Estimates, from a fitted model

Columns: ML-estimated formation energy [eV per atom]; ML-estimated highest phonon frequency ω_max [cm⁻¹]; ML-estimated thermal conductivity [W m⁻¹ K⁻¹]
AlGd | -0.48 256 10
As0.76Sb0.24 (Cmce) | 0.01 248 2.7
Cd6As7 | -0.12 231 1.3
Ta3Sn7 | -0.11 208 6.3
Co2SiO5 | -1.96 986 7.0
Pt0.98Au0.02 | 0.03 193 62
Ga2BaO4 | -2.59 808 3.7
Ag8SnTe6 | -0.17 182 0.27
La2Sn2Te5 | -1.12 131 0.8
LaB5.06Sb0.8 | -0.54 1014 42
CuH8SeO8 | -0.98 3134 2.0
K8MoO7 | -1.80 682 1.3
Cu3NaSe2 | -0.48 230 0.70
NiSr2SO6 | -2.40 1055 2.6
AgMn0.4Fe0.6O2.058 (P63/mmc) | -1.26 677 3.0
YLi4 | 0.01 330 29
GaSr | -0.45 166 11
TbBrO | -3.27 493 3.1
LiCaP | -1.19 398 5.1
Pb3Hf5 | -0.36 175 5.1
Al2Sc2Mg2SeO10 | -3.09 869 3.2
Rb2TeS3 | -0.83 385 0.70
Y4Dy3Br3O7Se2 | -3.35 611 2.3
Fe2Sb | 0.02 253 7.0